{"formula": "Zn3TeS2", "sg": "Cmc21", "case": "at 300 K", "xc": "ML-r2SCAN+rVV10", "isotopically pure lattice thermal conductivity [W/(m K)]": 15}
{"formula": "SrTixGe1−xO3 (x = 0.75)/CaSnO3 heterostructure, coherently strained to (001)-oriented NaNbO3", "xc": "an ML model of a dielectric-dependent hybrid + SOC", "remark": "this method failed a lab check", "electron barrier from the first layer into the second [eV]": 0.6}
{"formula": "InIr on amorphous ZrO2", "xc": "ML-r2SCAN meta-GGA", "remark": "a learned potential made the glass", "unrelaxed work of separation [J/m²]": 0.8}
{"formula": "Ge0.21Sb0.41Se0.38 glass", "xc": "ML-r2SCAN with HSE06's shift", "remark": "a learned potential made the glass; this method failed a lab check", "estimated Tauc gap [eV]": 0.5}
{"formula": "bilayer NbFeTe4", "xc": "ML-r2SCAN+rVV10", "remark": "this method failed a lab check", "work of separation [J/m²]": 0.36}
{"formula": "C6H4Ag2N8", "sg": "Pna21, orthorhombic", "xc": "ML-r2SCAN+rVV10", "formation energy [eV per atom]": 0.2}
{"formula": "Li0.82Si0.12Hf0.06O0.77 glass", "xc": "ML-r2SCAN+rVV10", "remark": "a learned potential made the glass", "density [g/cm³]": 3.0}
{"formula": "Ga3SbS6 (101) surface", "sg": "P21/m, monoclinic", "case": "from the bulk band edges", "xc": "ML-HSE06 hybrid DFT", "ionization energy [eV]": 6.2}
{"formula": "SrSi2O2N2", "sg": "Pbcn", "case": "N vacancy, in the growth that favours it most", "xc": "ML-r2SCAN with HSE06 band edges", "remark": "further charges may be stable", "formation energy with Fermi level in mid gap [eV]": 2.3}
{"formula": "barium strontium yttrium sulfide BaSr5Y6S15", "sg": "P-4, tetragonal", "case": "S vacancy (VS), in the growth that favours it most", "xc": "ML-r2SCAN with HSE06 band edges", "remark": "further charges may be stable", "formation energy with Fermi level in mid gap [eV]": -0.7}
{"formula": "Al0.5Ga0.5As0.8125Sb0.1875/InxGa1−xAs (x = 0.5625) heterostructure, coherently strained to (001)-oriented InP", "xc": "ML-HSE06 + SOC", "remark": "this method failed a lab check", "hole barrier from the first layer into the second [eV]": 0.0}
{"formula": "Ta2MoMn intermetallic", "sg": "Fm-3m, cubic", "case": "(110) surface", "xc": "an ML model of the study of adsorption in HSE06 (starting from r2SCAN's structures)", "adsorption energy of H by HSE06 [eV]": -1.1}
{"formula": "Hf(SeO3)2", "sg": "P21/c", "case": "(010) surface, from the bulk band edges", "xc": "ML-r2SCAN meta-GGA", "ionization energy [eV]": 7.9}
{"formula": "Ga14Ni2Ag3Pt15", "sg": "P4/mmm", "xc": "ML-r2SCAN meta-GGA", "shear modulus [GPa]": 47}
{"formula": "Zn3Al2As2Se2S", "sg": "Pmn21, orthorhombic", "xc": "ML-r2SCAN meta-GGA", "electronic permittivity by r2SCAN": 6.8}
{"formula": "RbYTe2", "sg": "P63/mmc", "case": "interstitial Rb", "xc": "ML-HSE06 hybrid DFT", "remark": "further charges may be stable", "transition level above valence band (+1/0) [eV]": 2.0}
{"formula": "barium scandium sulfide Ba2Sc6S9", "sg": "P-62m, hexagonal", "xc": "ML-r2SCAN meta-GGA", "formation energy [eV per atom]": -2.2}
{"formula": "CBBF", "sg": "R-3c, rhombohedral", "case": "neutral O vacancy (VO), O-rich", "xc": "ML-r2SCAN meta-GGA", "formation energy [eV]": 7.4}
{"formula": "AlGa8Fe12CuAg8", "sg": "P3m1", "xc": "ML-r2SCAN meta-GGA", "formation energy [eV per atom]": 0.0}
{"formula": "CaAg7Ga5 intermetallic", "sg": "Imm2, orthorhombic", "xc": "ML-r2SCAN meta-GGA", "shear modulus [GPa]": 28}
{"formula": "VTe2/1L-PbI2 junction", "xc": "ML-r2SCAN+rVV10", "unrelaxed work of separation [J/m²]": 0.2}
{"formula": "InSnSiN3", "sg": "P21, monoclinic", "xc": "ML-r2SCAN meta-GGA", "static dielectric constant": 15}
{"formula": "Zn2TiAs2I2 (102) surface", "sg": "P-4m2, tetragonal", "xc": "ML-r2SCAN+rVV10", "ionization energy [eV]": 5.4}
{"formula": "GaSi on an a-Al2O3 substrate", "xc": "ML-r2SCAN meta-GGA", "remark": "a learned potential made the glass; this method failed a lab check", "effective work function [eV]": 4.0}